Machine-learning estimates, not calculations

* Ru2Si (010) grown on LaPd3 (110): ML-predicted r2SCAN+rVV10 work of separation W_sep 3.49 J/m2
* Fm-3m Na2S(111) on R-3m RbDyO2(0001): ML-predicted r2SCAN+rVV10 work of separation W_sep 0.37 J/m2
* hexagonal La (0001) grown on Nb2AlC (0001): ML-predicted r2SCAN+rVV10 work of separation W_sep 3.08 J/m2
* Pm-3m ErMg(100) on Pm-3n Nb3Ge(111): ML-predicted r2SCAN+rVV10 work of separation W_sep 3.04 J/m2
* Au (111) grown on BaMg2Sb2 (0001): ML-predicted r2SCAN+rVV10 (remark: this method failed a lab check: work of separation) work of separation W_sep 1.4 J/m2
* NbSe3 (001) grown on rhombohedral InSe (0001): ML-predicted r2SCAN+rVV10 (remark: this method failed a lab check: work of separation) work of separation W_sep 0.26 J/m2
* I4/mmm WSi2(001) on Pm-3m HfRu(100): ML-predicted r2SCAN+rVV10 work of separation W_sep 5.61 J/m2
* PdGe (101) grown on Dy (10-10): ML-predicted r2SCAN+rVV10 work of separation W_sep 3.12 J/m2
* ZrGe2 (001) grown on AlP (110): ML-predicted r2SCAN+rVV10 (remark: this method failed a lab check: work of separation) work of separation W_sep 1.14 J/m2
* F-43m LuNiSb(100) on P63/mmc BaAgP(10-10): ML-predicted r2SCAN+rVV10 work of separation W_sep 1.48 J/m2
* Sr3Ti2O7 (001) grown on ilmenite-type CaSnO3 (10-14): ML-predicted r2SCAN+rVV10 work of separation W_sep 0.8 J/m2
* MnS (100) grown on Sb2Te3 (0001): ML-predicted r2SCAN+rVV10 work of separation W_sep 0.4 J/m2
* PdCu3 (100) grown on t-HfO2 (001): ML-predicted r2SCAN+rVV10 (remark: this method failed a lab check: work of separation) work of separation W_sep 1.25 J/m2
* K2SiF6 (110) grown on TlBr (110): ML-predicted r2SCAN+rVV10 work of separation W_sep 0.35 J/m2
* I4/m Nb21S8(110) on Im-3m Nb(110): ML-predicted r2SCAN+rVV10 work of separation W_sep 4.2 J/m2
* TiW (110) [bcc (110)] grown on cubic GaN (110): ML-predicted r2SCAN+rVV10 (remark: this method failed a lab check: work of separation) work of separation W_sep 3.9 J/m2
* P6/mmm MgB2(10-11) on F-43m AlSb(111)B: ML-predicted r2SCAN+rVV10 (remark: this method failed a lab check: work of separation) work of separation W_sep 1.32 J/m2
* PrMg2 (110) grown on CsBr (110): ML-predicted r2SCAN+rVV10 (remark: this method failed a lab check: work of separation) work of separation W_sep 0.49 J/m2
* Ni2Si (001) grown on Ag (111): ML-predicted r2SCAN+rVV10 work of separation W_sep 2.48 J/m2
* P6222 NbGe2(0001) on C2/c Pd5B2(100): ML-predicted r2SCAN+rVV10 work of separation W_sep 3.19 J/m2
* P63/mmc Lu(10-10) on Fm-3m Yb(100): ML-predicted r2SCAN+rVV10 work of separation W_sep 1.82 J/m2
* Im-3m Nb(111) on P4/mmm MnIr(110): ML-predicted r2SCAN+rVV10 work of separation W_sep 4.39 J/m2
* ScAl3 (110) grown on MgSiAs2 (101): ML-predicted r2SCAN+rVV10 (remark: this method failed a lab check: work of separation) work of separation W_sep 1.86 J/m2
* Ir(001) on V-ended V2AlC(0001) (211 MAX structure): ML-predicted r2SCAN+rVV10 (remark: this method has passed no lab check, and failed one on pairs that react) work of separation W_sep 6.6 J/m2